Surrogate-model predictions

Compound	Space group	System	Theory	Remark	Result
zinc-blende BN	-	nearest-neighbour configuration of the Ti-on-B substitution and Sb at a site normally held by B	surrogate HSE06	shallow levels aren't counted	0/-1 level below the conduction band minimum 0.97 eV
HfZrO4	Pc	interstitial lithium beside gallium substituting for hafnium, an ordered alloy	ML-predicted HSE06	shallow levels aren't counted	depth of the 0/-2 level below the CBM 0.48 eV
monoclinic HfO2	-	single In atom replacing Hf adjacent to the N_i defect	ML-predicted HSE06	shallow levels aren't counted	transition level below conduction band (-2/-4) 1.77 eV
4H-SiC	P63mc	complex of Pd replacing a Si atom and Ti at a C site	surrogate HSE06	shallow levels aren't counted	CBM-referenced depth of ε(+1/0) 2.12 eV
hexagonal La2O3	-	nearest-neighbor pair of a lithium atom at an interstitial site and chlorine replacing an oxygen atom	ML-estimated HSE06	shallow levels aren't counted	ε(+2/+1) measured down from the conduction band edge 0.48 eV
beta-Si3N4	P63/m	single Se atom replacing N in the first coordination shell of one Y atom in place of a host Si atom	estimated HSE06	shallow levels aren't counted	0/-2 thermodynamic level below the CBM 0.66 eV
wurtzite GaN	-	complex of Li on the Ga site and Y replacing a Ga atom	surrogate HSE06	shallow levels aren't counted	transition level below conduction band (-1/-2) 1.95 eV